Estimates for ideal, clean interfaces

compound	functional	remark	W_sep [J/m^2]
R-3m Y2C(0001) on P42/mnm CrO2(110)	estimated r2SCAN+rVV10	-	4.68
Cr(110) on Li2O(111) (antifluorite structure)	estimated r2SCAN+rVV10	this method failed a lab check: a work of adhesion's change between two substrates	0.61
Pmmn CuTe (001)/P-3m1 SnS2 (0001)	estimated r2SCAN+rVV10	this method failed a lab check: work of separation	0.27
I-42d AgGaS2(101) on Pm-3m BaSnO3(110)	estimated r2SCAN+rVV10	-	1.06
P4/mmm FePt (100)/Im-3m Mo (110)	estimated r2SCAN+rVV10	-	4.77
P-3m1 CaI2 (0001)/Pn-3m Cu2O (111)	estimated r2SCAN+rVV10	-	0.31
P4/mmm MnPd (110)/P4_2/mnm GeO2 (100)	estimated r2SCAN+rVV10	this method failed a lab check: work of separation	1.55
Fm-3m Cu (111)/F-43m CdSe (110)	estimated r2SCAN+rVV10	this method failed a lab check: work of separation	1.18
Pm-3m HoHg (110)/Fd-3m YPt2 (111)	estimated r2SCAN+rVV10	-	3.02
Pnma Sr2Ge (100)/Fd-3m ZnAl2S4 (100)	estimated r2SCAN+rVV10	-	1.35
R-3m RbErS2 (0001)/P-3m1 MgBe2N2 (0001)	estimated r2SCAN+rVV10	-	0.19
P2_1/m HfSe3 (001)/R-3m NaTmS2 (10-14)	estimated r2SCAN+rVV10	-	0.39